Surrogate-model predictions (not calculations)

When ScH2 on Cd2SeTe(110) is calculated with ML-DFT (r2SCAN), the interface energy is -0.07 J/m². When RhSn2 on InGaP2(110) is calculated with ML-DFT (r2SCAN), the interface energy is 0.79 J/m². We ran ML-DFT (r2SCAN) on ZrN on top of ZnS (110) and found that its interface energy is 0.98 J/m². We ran ML-DFT (r2SCAN) on VNi₃ on top of AlN (0001) and found that its interface energy is 2.54 J/m². We ran ML-DFT (r2SCAN) on WIr on top of ZnTe (001) and found that its interface energy is 1.62 J/m². We ran ML-DFT (r2SCAN) on NbC on top of Ge (110) and found that its interface energy is 0.87 J/m². We ran ML-DFT (r2SCAN) on Nb₅Si₃ on top of AlN (101̄0) and found that its interface energy is 2.67 J/m². We ran ML-DFT (r2SCAN) on TaNi3 on Si(110) and found that its interface energy is 0.16 J/m². We ran ML-DFT (r2SCAN) on VIr on CdSe(0001) and found that its interface energy is 1.16 J/m². We ran ML-DFT (r2SCAN) on ZrB₁₂ on top of 4H-SiC (0001̄) and found that its interface energy is 1.38 J/m². We ran ML-DFT (r2SCAN) on YB2 on GaN(10-10) and found that its interface energy is 1.00 J/m². When TiRe on top of AlGaAs₂ (110) is calculated with ML-DFT (r2SCAN), the interface energy is 0.56 J/m². We ran ML-DFT (r2SCAN) on TaPt₃ on top of AlGaAs₂ (001) and found that its interface energy is 0.84 J/m². We ran ML-DFT (r2SCAN) on Tl on top of AlAs (110) and found that its interface energy is 0.86 J/m². We ran ML-DFT (r2SCAN) on NiAs on SiGe(110) and found that its interface energy is 0.73 J/m². We ran ML-DFT (r2SCAN) on LaRh₂ on top of GaAs (110) and found that its interface energy is -0.15 J/m².